Estimates, from a fitted model

Table. ML-estimated fundamental band gap [electron volts].
MnIn₂SrS₅ | 1.77
MoSe₁.₈₅S₀.₁₅ | 1.53
Cu₂.₁Zn₁.₀₄Ge₀.₅₀₃₅Sn₀.₀₂₆₅Si₀.₄₃Se₄ | 1.57
BaMg₂Se₂O | 3.51
Pr(ScTe2)3 | 0.41
CdIn₄Sb₄O | 0.27
Ba₂Ga₂Se₅ | 2.42
Ag₀.₃Na₁.₇Te | 2.41
NaIn₂CuSi₄ (space group I4̄2d, #122) | 0.78
BaK₂SiS₄ | 4.23
TlSb₆Au₃S₁₂Br₄ | 1.68
SrCSeNBr | 3.76
K₀.₄Rb₀.₆BiC₄S₄N₄ | 2.97
KSiAsS5 | 2.65
Mg2GdAlSe5 | 2.64
KBa3Sr4V7Cu3O28 | 1.98